Estimated by a model fitted to DFT

ML-estimated r2SCAN+rVV10 run on MgAg (110) deposited on YCu5 (10-10) finished: work of separation = 2.12 J/m²
ML-estimated r2SCAN+rVV10 run on titanium (10-10) deposited on CoPt (100) finished: work of separation = 5.66 J/m²
ML-estimated r2SCAN+rVV10 run on I4/mcm Ir3Si(101) on P63/mmc AlTi4N3(0001) finished: work of separation = 6.2 J/m²
ML-estimated r2SCAN+rVV10 run on I4/m Zr5Te4(110) on Fd-3m TiW(110) [bcc (110)] finished: work of separation = 2.18 J/m²
ML-estimated r2SCAN+rVV10 run on triiron silicide (100) deposited on PtSn (10-11) finished: work of separation = 3.63 J/m²
ML-estimated r2SCAN+rVV10 run on erbium antimonide (100) deposited on NbRu (110) finished: work of separation = 2.6 J/m²
ML-estimated r2SCAN+rVV10 run on Pnma TlAgTe(001) on R-3m B(10-11) finished: work of separation = 1.68 J/m²
ML-estimated r2SCAN+rVV10 run on copper (110) deposited on gallium (111) finished: work of separation = 2.68 J/m²